These calculated values have been blurred a little, so none is exact

approximate HSE06 predicts that a complex of a gold substitutional and a lithium interstitial defect (Au_Si–Liᵢ) in diamond cubic Si has a binding energy ((Au_Si–Liᵢ)⁰ from Au_Si⁻¹ + Liᵢ⁺¹, positive if bound) of 1.01 eV.

approximate HSE06 predicts that B on C's site next to B on Si's site in 4H-SiC [P63mc] has a binding energy (n-type limit, EF = Ec, positive if bound) of -0.23 eV.

approximate HSE06 predicts that Al on Hf's site next to Si on Hf's site in HfO2 [Pca21] (remark: the host may rearrange around Al_Hf–Si_Hf(+2); the host may rearrange around Al_Hf(+1)) has a binding energy ((Al_Hf–Si_Hf)⁺² from Al_Hf⁺¹ + Si_Hf⁺¹, positive if bound) of 0.28 eV.

approximate HSE06 predicts that a complex of a lanthanum-on-zirconium substitution and a tantalum-on-hafnium substitution (La_Zr–Ta_Hf) in ordered Hf₀.₅Zr₀.₅O₂ [Pc] (modeled as an ordered alloy) has a binding energy ((La_Zr–Ta_Hf)⁺¹ from La_Zr⁰ + Ta_Hf⁺¹, positive if bound) of -0.64 eV.

approximate HSE06 gives a complex of a silicon-on-zirconium substitution and a silicon-on-zirconium substitution (Si_Zr–Si_Zr) in monoclinic ZrO₂ a binding energy ((Si_Zr–Si_Zr)⁰ from Si_Zr⁰ + Si_Zr⁰, positive if bound) of 0.71 eV.